formula  functional  remark  work of interfacial separation [J/m^2]
film of tetragonal copper aluminum disulfide (110) on cubic zinc thioaluminate (110)  ML-r2SCAN+rVV10  this method failed a lab check  0.65
film of cubic copper(110) on rhombohedral strontium orthovanadate (0001)  ML-r2SCAN+rVV10  this method failed a lab check  0.87
film of cubic aluminum(110) on orthorhombic Ag₅SbS₄(010)  ML-r2SCAN+rVV10  this method failed a lab check  1.22
Im-3m Li(100) on I-42d CaGeN2(100), fit 2  ML-r2SCAN+rVV10  this method failed a lab check  2.34
film of hexagonal tantalum disulfide (0001) on gallium selenide (0001) [P6̄m2], lattice match 2  ML-r2SCAN+rVV10  this method failed a lab check  0.29
film of cubic indium antimonide (110) on cubic Ca₃SnO(100)  ML-r2SCAN+rVV10  this method failed a lab check  1.04
film of cubic rubidium chloride (100) on orthorhombic indium vanadate (010)  ML-r2SCAN+rVV10  this method failed a lab check  0.45
Fm-3m PrN(100) on I-42m Cu2ZnGeS4(001)  ML-r2SCAN+rVV10  this method failed a lab check  1.17
film of cubic gold(110) on trigonal zirconium diselenide (0001)  ML-r2SCAN+rVV10  this method failed a lab check  0.82
film of cubic beryllium telluride (110) on orthorhombic antimony selenide (101), lattice match 2  ML-r2SCAN+rVV10  this method failed a lab check  0.24
film of hexagonal Y₅Si₃(0001) on monoclinic AlGa₃N₄(010) [wurtzite (11-20)]  ML-r2SCAN+rVV10  this method failed a lab check  2.28
R-3m Bi3Se4(0001) on Fm-3m Co2FeAl(110)  ML-r2SCAN+rVV10  this method failed a lab check  1.99
Pm-3m VRh3(100) on P3121 GaPO4(10-10)  ML-r2SCAN+rVV10  this method failed a lab check  1.52
Fm-3m Cu(111) on I-4 BAsO4(100), fit 2  ML-r2SCAN+rVV10  this method failed a lab check  0.58
P63/mmc Tc(10-10) on P-6m2 WN(10-10)  ML-r2SCAN+rVV10  this method failed a lab check  3.52
R-3 NaBiO3(0001) on P-6m2 TaN(10-10), fit 3  ML-r2SCAN+rVV10  this method failed a lab check  0.57